Estimated by a model fitted to DFT

Mo3Ga(100) deposited on tantalum nitride (11-20) (P-6m2) by ML-r2SCAN+rVV10 => work of separation 5 J m-2
I4/mcm W5Si3(100) on R-3c Al2O3(01-12) by ML-r2SCAN+rVV10 (remark: this method failed a lab check: work of separation) => work of separation 1.6 J m-2